Al<sub>3</sub>Fe<sub>3</sub>Mo<sub>2</sub>V<sub>5</sub> (I4/mmm, no. 139) by ML-r²SCAN -> plasma frequency ω<sub>p</sub> 2.64 eV
Ba<sub>2</sub>Fe<sub>2</sub>Zn<sub>3</sub> (C2/m, no. 12) by ML-r²SCAN -> plasma frequency ω<sub>p</sub> 2.24 eV
Fe<sub>2</sub>LaNi<sub>3</sub> (Cmcm, no. 63) by ML-r²SCAN -> plasma frequency ω<sub>p</sub> 2.69 eV
CuPtSb<sub>6</sub> (C2/m, no. 12) by ML-r²SCAN -> plasma frequency ω<sub>p</sub> 3.57 eV
Nb<sub>3</sub>Se<sub>2</sub>Te<sub>4</sub> (P3m1, no. 156) by ML-r²SCAN+rVV10 -> plasma frequency ω<sub>p</sub> 1.49 eV
Ni<sub>13</sub>Si<sub>3</sub> (Im-3m, no. 229) by ML-r²SCAN -> plasma frequency ω<sub>p</sub> 3.22 eV
Bi<sub>8</sub>Ge<sub>8</sub>InMg<sub>3</sub> (Pm, no. 6) by ML-r²SCAN+rVV10 -> plasma frequency ω<sub>p</sub> 2.80 eV
Hf3Th4TlC4 (F-43m) by ML-r²SCAN+rVV10 -> plasma frequency ω<sub>p</sub> 2.47 eV
ZrPdMgIn (F-43m) by ML-r²SCAN -> plasma frequency ω<sub>p</sub> 4.64 eV
Co<sub>2</sub>Ir<sub>9</sub>Mg (P4/mmm, no. 123) by ML-r²SCAN -> plasma frequency ω<sub>p</sub> 4.12 eV
RhSc<sub>2</sub> (C2/m, no. 12) by ML-r²SCAN -> plasma frequency ω<sub>p</sub> 2.90 eV
MgFeIr4Zn2 (P4/mmm) by ML-r²SCAN -> plasma frequency ω<sub>p</sub> 5.14 eV